Approximate values from a learned model for possibly hypothetical materials:

Ti2Sn6Sb5As5 in P-4n2 was studied in ML-r2SCAN+rVV10, where its predicted Eg equals 0.08 eV.
lithium hafnate in C2/c (temperature: 300 K) was studied in ML-r2SCAN, where its isotope-pure lattice thermal conductivity (LTC) equals 2.40 W/(m·K).
In2AsP (110) covered by Sm was studied in ML-r2SCAN, where its γ_int equals -3.62 J m⁻².
The (114) surface of SrCa3Sn12 in P4/mmm was studied in ML-r2SCAN, where its E_surf equals 0.48 J m⁻².
Cr5GaBiTe6O24 in Cmcm was studied in ML-r2SCAN0, where its predicted Eg equals 4.62 eV.
The (310) surface of Er5P4S in I4/m was studied in ML-r2SCAN, where its WF equals 3.31 eV.
The (10-10) surface of BaErAl3CO3N4 in P63mc was studied in ML-r2SCAN, where its E_surf equals 1.45 J m⁻².
intermetallic LaAl2Ga3 in Cmcm was studied in ML-r2SCAN (remark: without LO-TO splitting), where its ω_max(Γ) equals 311 cm^-1.
SmO_x-inserted amorphous SiO2/HfO2 was studied in ML-r2SCAN (remark: a learned potential made the glass; this method failed a lab check; the HfO2 is largely crystalline), where its threshold voltage shift equals -0.492 V.
Within ML-r2SCAN, the manganese molybdenum nitride MnMo3N5 in P-62m is found to have a K0 of 279 GPa.
Within ML-r2SCAN+rVV10, Ca(111) on MgWO4(010) (wolframite structure) (remark: this method failed a lab check) is found to have an interface separation energy of 1.39 J m⁻².
A Si-site vacancy (V_Si) in Ca2SiS8O28 in P21/c (in the growth regime where the defect forms most readily) was studied in ML-r2SCAN with HSE06 band edges (remark: further charges may be stable), where its formation energy (EF = Eg/2) equals 2.43 eV.